Machine-learning estimates, not calculations

The Mg-Cr pair (Mg_Ti–Cr_i) in tetragonal SrTiO3 (space group I4/mcm, No. 140) was studied in surrogate HSE06, where its E_b (positive means attraction) for Mg_Ti′′ + Cr_i^{•••} ⇌ (Mg_Ti-Cr_i)^{•} equals 0.66 eV.

Ta on Zr's site next to W on Zr's site in monoclinic ZrO2 (space group P21/c) was studied in estimated HSE06, where its E_b (positive means attraction) for E_F at the CBM equals 0.15 eV.

Within ML-predicted HSE06, the Cd-Nb pair (CdGa–NbIn) in InGaZnO4 (space group P2/m, No. 10) (ordered alloy) is found to have an E_b (positive means attraction) for neutral pair from neutral constituents of 3.1 eV.

Within estimated HSE06, the Sn-vacancy pair (SnSc–VO) in bixbyite Sc2O3 is found to have an E_b (positive means attraction) for neutral pair from neutral constituents of 1.78 eV.

Cu on Si's site next to a vacancy of Zr in ZrSiO4 (space group I41/amd) was studied in estimated HSE06, where its E_b (positive means attraction) for Cu_Si^{×} + Vac_Zr^{×} ⇌ (Cu_Si-Vac_Zr)^{×} equals 1.76 eV.

Within ML-predicted HSE06, the Al-Cd pair (AlSi–CdSi) in zircon-type HfSiO4 is found to have an E_b (positive means attraction) for Al_Si′ + Cd_Si′′ ⇌ (Al_Si-Cd_Si)′′′ of -0.69 eV.

Within ML-estimated HSE06, Lu on Hf's site next to Mn on Hf's site in monoclinic HfO2 (space group P21/c) is found to have an E_b (positive means attraction) for Lu_Hf′ + Mn_Hf^{×} ⇌ (Lu_Hf-Mn_Hf)′ of 0.13 eV.

The Lu-vacancy pair (LuB–VB) in zinc-blende BN was studied in ML-estimated HSE06, where its E_b (positive means attraction) for Lu_B^{×} + Vac_B′′′ ⇌ (Lu_B-Vac_B)′′′ equals 1.53 eV.

Mg on Al's site next to interstitial Co in theta-Al2O3 (space group C2/m) was studied in ML-estimated HSE06, where its E_b (positive means attraction) for neutral pair from neutral constituents equals 5.79 eV.

The Si-Mn pair (Si_Ge–Mn_i) in alpha-quartz GeO2 (space group P3121, No. 152) was studied in ML-HSE06, where its E_b (positive means attraction) for Si_Ge^{×} + Mn_i^{••} ⇌ (Si_Ge-Mn_i)^{••} equals 0.08 eV.

Within ML-predicted HSE06, the Y-Mn pair (Y_Ga–Mn_i) in wurtzite GaN is found to have an E_b (positive means attraction) for E_F at the VBM of 0.23 eV.

Within ML-predicted HSE06, the Cu-Cu pair (CuCa–CuCa) in CaF2 (space group Fm-3m, No. 225) is found to have an E_b (positive means attraction) for Cu_Ca^{×} + Cu_Ca^{•} ⇌ (Cu_Ca-Cu_Ca)^{•} of 0.92 eV.

The Cu-H pair (Cu_i–H_i) in HfZrO4 (space group Pc, No. 7) (ordered alloy) was studied in estimated HSE06, where its E_b (positive means attraction) for Fermi level at the host's own trapped hole's level equals -0.45 eV.

Within ML-HSE06, a Bi substitutional on Ge neighboring a vanadium substitutional on Ge in zinc-blende SiGe (space group F-43m, No. 216) (ordered alloy) is found to have an E_b (positive means attraction) for Bi_Ge^{•} + vanadium_Ge′ ⇌ (Bi_Ge-vanadium_Ge)^{×} of 0.45 eV.

The Cu-F pair (Cu_La–F_i) in hexagonal La2O3 was studied in surrogate HSE06, where its E_b (positive means attraction) for Cu_La^{×} + F_i′ ⇌ (Cu_La-F_i)′ equals 0.98 eV.

Within surrogate HSE06, a pair made of B on the Zn site and Re on the Zn site in ZnO is found to have an E_b (positive means attraction) for B_Zn^{•} + Re_Zn^{•} ⇌ (B_Zn-Re_Zn)^{••} of -0.24 eV.